Estimates, from a fitted model

Columns: ML-estimated band gap [electronvolts]; ML-estimated volume modulus [GPa]
CsSmSiO4 6.33 72
SrCs0.1Cu0.9Si4O10 3.57 74
K6Cs4Ge2Se3O18 4.41 31.0
In0.84Ga0.16As0.8P0.2 0.77 63
GaN0.97Sb0.03 2.61 192
Rb2Gd2Sb2Se9 1.37 25.4
Sm3OPS2 1.59 79
Ce5As2Cl3O9 2.91 82
CaH2C2O6 6.91 50
NaInI3.99Cl0.01O12 4.26 30.4
Cu2.09Zn0.9752Cd0.0848Ge0.95Se4 1.37 67
K2Cd3I8 3.15 12.7
InCuGeS4 2.22 45.6
Ge0.68Sn0.32O2 4.13 206
ZnAg2GeS4 2.54 62
Nb2Ni3O8 2.75 172
Sr0.26Ca0.74RuO3 0.34 184
Mg3Cd0.4Ba0.6Te4 [P-43m, cubic] 2.70 36.1
CuBiP0.25S0.75O 0.99 69
Ba0.96Eu0.04Al2SnS6 2.87 35.3
ClTe 1.74 15.5
Ho0.1Sm0.9ScO3 5.54 176
Bi0.81Sb1.19Te3 0.15 38.7
Cd0.87Cu0.13O 2.19 139
Ca2CrFeO6 0.81 163
AgIn3As2Se2 0.50 51
Ca0.75Zn0.25Cl2 [P42/mnm, tetragonal] 6.80 28.3
Hg2O2Cu3I4 1.68 28.6
CuTbSBr2 2.47 34.4
Ca2HfO4 5.88 129
Zr0.987Hf0.013TeSe 0.43 34.4
Mn0.92Zn0.08O 3.76 148